# Output of a DFT surrogate

We ran ML-r2SCAN on RbNa7TaNb7S48 in R-3m and found that its CBM effective mass is 6 m0.

When Li7C5O12 in P1 is calculated with ML-r²SCAN+U, the CBM effective mass is 13 m0.

When cubic Gd2O7Re2 in Fd-3m is calculated with ML-r2SCAN, the CBM effective mass is 1.6 m0.

We ran ML-r²SCAN+U on tetragonal Cr3F10GeO4V in P42mc and found that its CBM effective mass is 9 m0.

When monoclinic B6H12Si6Y in C2/c is calculated with ML-r2SCAN, the CBM effective mass is 1.3 m0.

When rhombohedral AlS in R3m is calculated with ML-r²SCAN+rVV10, the CBM effective mass is 0.6 m0.

We ran ML-r²SCAN+rVV10 on rhombohedral NaSe2Tl in R-3m and found that its CBM effective mass is 0.3 m0.

When triclinic C28H18N6 in P-1 is calculated with ML-r²SCAN+rVV10, the CBM effective mass is 5 m0.

When orthorhombic InSc3Se8Zr in Fdd2 is calculated with ML-r²SCAN+rVV10, the CBM effective mass is 0.7 m0.

When orthorhombic BaLiMnO3 in Cmcm is calculated with ML-r²SCAN+U+rVV10, the CBM effective mass is 1.9 m0.

When triclinic CaGa3N3O in P-1 is calculated with ML-r2SCAN, the CBM effective mass is 0.26 m0.

We ran ML-r²SCAN+rVV10 on B2SeS2 in P-4m2 and found that its CBM effective mass is 0.4 m0.

We ran ML-r2SCAN on Ca3(BO3)As in P63/mmc and found that its CBM effective mass is 0.6 m0.

We ran ML-r²SCAN+U on monoclinic F6Na2NiZn in P21/c and found that its CBM effective mass is 5 m0.

We ran ML-r²SCAN+rVV10 on triclinic C2H3AgN3O4Re in P-1 and found that its CBM effective mass is 9 m0.

We ran ML-r²SCAN+rVV10 on orthorhombic Ba3Cd15S5Te13 in P222 and found that its CBM effective mass is 0.18 m0.

When rhombohedral N6UZr3 in R-3 is calculated with ML-r2SCAN, the CBM effective mass is 7 m0.

When orthorhombic LiNa3O7V2 in C2221 is calculated with ML-r2SCAN, the CBM effective mass is 13 m0.

We ran ML-r²SCAN+rVV10 on C10H9AuBrNS in P-1 and found that its CBM effective mass is 4 m0.

When Ca2SiS4 in Pnma is calculated with ML-r2SCAN, the CBM effective mass is 1.1 m0.

We ran ML-r2SCAN on triclinic GeK2Li2S4 in P-1 and found that its CBM effective mass is 0.9 m0.

We ran ML-HSE06 with spin-orbit coupling where it matters, over all directions on triclinic C5H7N3O4 in P-1 and found that its CBM effective mass is 6 m0.

We ran ML-r2SCAN on orthorhombic AgGa2KN2O8 in Pnma and found that its CBM effective mass is 3 m0.

We ran ML-r²SCAN+rVV10 on monoclinic HMoNO in Pm and found that its CBM effective mass is 0.9 m0.